Calculated results with some random noise added

{"compound": "wurtzite AlN", "system": "Ga at a site normally held by Al and the O-on-N substitution on neighbouring sites", "method": "approximate HSE06", "+1/-1 level, VBM-referenced [eV]": 4.22}
{"compound": "α-Al2O3", "space_group": "R-3c", "system": "calcium in place of one aluminum atom next to a Ca_Al substitution", "method": "approximate HSE06", "remark": "the host may rearrange around Ca_Al–Ca_Al(+1)", "ε(+1/0) above the valence band maximum [eV]": 0.92}